ML-r2SCAN+rVV10 with HSE06 band edges gives N on S's site in PtS2 (P-3m1) (remark: further charges may be stable) a transition level above valence band (0/-1) of 0.86 eV.
ML-HSE06 predicts that aluminum incorporated on the tin sublattice in SrSn(BO3)2 (R-3) (remark: further charges may be stable) has a transition level above valence band (0/-1) of 0.96 eV.
ML-r2SCAN with HSE06 band edges predicts that La vacancy in LaCuSnS3 (P21/m) (remark: further charges may be stable) has a transition level above valence band (0/-1) of 0.08 eV.
ML-HSE06 gives Dy on Ru's site in Sr2Ca3Ru5O20 (I41/amd) (remark: further charges may be stable; 4f levels left out) a transition level above valence band (0/-1) of 1.05 eV.
ML-r2SCAN with HSE06 band edges predicts that antisite nitrogen on the lanthanum sublattice in La2BN3 (Pmmn) (remark: further charges may be stable) has a transition level above valence band (0/-1) of 1.03 eV.
ML-r2SCAN+rVV10 with HSE06 band edges predicts that I vacancy in ThNI (P4/nmm) (remark: further charges may be stable) has a transition level above valence band (0/-1) of 3.56 eV.
ML-r2SCAN+rVV10 with HSE06 band edges gives antisite gallium on the phosphorus sublattice in gallium phosphide (F-43m) (remark: further charges may be stable) a transition level above valence band (0/-1) of 0.84 eV.
ML-HSE06 gives magnesium incorporated on the mercury sublattice in Hg2SeS4 (C2) (remark: further charges may be stable) a transition level above valence band (0/-1) of 2.14 eV.
ML-r2SCAN with HSE06 band edges predicts that a strontium vacancy in Sr2AuSb (Fm-3m) (remark: further charges may be stable) has a transition level above valence band (0/-1) of 0.00 eV.
ML-DD-RSH-CAM predicts that aluminum incorporated on the silicon sublattice in magnesium silicon phosphide (Pna21) (remark: further charges may be stable) has a transition level above valence band (0/-1) of 0.26 eV.
ML-r2SCAN with HSE06 band edges gives N on O's site in Ca4BiAsO (I4mm) (remark: further charges may be stable) a transition level above valence band (0/-1) of 0.01 eV.
ML-HSE06 gives magnesium incorporated on the gallium sublattice in ordered Ga0.5Al0.5Sb (I-42d) (remark: further charges may be stable) a transition level above valence band (0/-1) of 0.01 eV.
ML-r2SCAN with HSE06 band edges predicts that antisite sulfur on the nickel sublattice in Cd3NiS4 (P-43m) (remark: further charges may be stable) has a transition level above valence band (0/-1) of 1.52 eV.
ML-r2SCAN with HSE06 band edges predicts that a zinc vacancy in Li3Zn3GaAs4 (P-43m) (remark: further charges may be stable) has a transition level above valence band (0/-1) of 0.00 eV.
ML-HSE06 gives lithium incorporated on the zinc sublattice in AgZnInS3 (Cm) (remark: further charges may be stable) a transition level above valence band (0/-1) of 0.08 eV.
ML-DD-RSH-CAM predicts that manganese incorporated on the titanium sublattice in ordered Hf0.5Ti0.5O2 (P-1) (remark: further charges may be stable) has a transition level above valence band (0/-1) of 2.69 eV.
ML-r2SCAN with HSE06 band edges gives a germanium vacancy in Ag2ZnGeS4 (Pc) (remark: further charges may be stable) a transition level above valence band (0/-1) of 1.58 eV.
ML-r2SCAN with HSE06 band edges predicts that potassium incorporated on the barium sublattice in barium hexafluorostannate (R-3) (remark: further charges may be stable) has a transition level above valence band (0/-1) of 2.16 eV.
ML-HSE06 gives chromium incorporated on the tellurium sublattice in AgHg2AlTe4 (I-42m) (remark: further charges may be stable) a transition level above valence band (0/-1) of 0.50 eV.
ML-HSE06 predicts that cobalt incorporated on the tungsten sublattice in tungsten disulfide (P63/mmc) (remark: further charges may be stable) has a transition level above valence band (0/-1) of 0.53 eV.
ML-HSE06 predicts that carbon incorporated on the phosphorus sublattice in Ca3Ge2P4 (P21/c) (remark: further charges may be stable) has a transition level above valence band (0/-1) of 0.12 eV.
ML-PBE0 gives cobalt incorporated on the aluminum sublattice in aluminum nitride (P63mc) (remark: further charges may be stable) a transition level above valence band (0/-1) of 2.27 eV.
ML-HSE06 predicts that nitrogen incorporated on the oxygen sublattice in monoclinic YAM (remark: further charges may be stable) has a transition level above valence band (0/-1) of 2.44 eV.
ML-r2SCAN+rVV10 with HSE06 band edges gives Nb on Si's site in ZnSiSb2 (I-42d) (remark: further charges may be stable) a transition level above valence band (0/-1) of 0.61 eV.
ML-HSE06 gives phosphorus incorporated on the scandium sublattice in ordered Sc0.125Al0.875N (Cm) (remark: further charges may be stable) a transition level above valence band (0/-1) of 4.85 eV.
ML-DD-RSH-CAM gives an oxygen vacancy in AcNd3Y3Sc9O24 (Cmc21) (remark: further charges may be stable; 4f levels left out) a transition level above valence band (0/-1) of 5.88 eV.
ML-DD-RSH-CAM gives antisite nitrogen on the hydrogen sublattice in H16C14S3N6 (C2/c) (remark: further charges may be stable) a transition level above valence band (0/-1) of 3.79 eV.
ML-HSE06 predicts that carbon incorporated on the oxygen sublattice in magnesium metagermanate (R-3) (remark: further charges may be stable) has a transition level above valence band (0/-1) of 3.79 eV.
ML-r2SCAN with HSE06 band edges predicts that interstitial hydrogen in zinc carbonate (R-3c) (remark: further charges may be stable) has a transition level above valence band (0/-1) of 3.63 eV.
ML-r2SCAN with HSE06 band edges predicts that Zn on Y's site in YCuO2 (R-3m) (remark: further charges may be stable) has a transition level above valence band (0/-1) of 0.76 eV.
ML-HSE06 predicts that antisite cesium on the zinc sublattice in Cs7KZn8P8 (C2) (remark: further charges may be stable) has a transition level above valence band (0/-1) of 0.62 eV.
ML-DD-RSH-CAM predicts that oxygen incorporated on the arsenic sublattice in arsenic trisulfide (P21/c) (remark: further charges may be stable) has a transition level above valence band (0/-1) of 1.54 eV.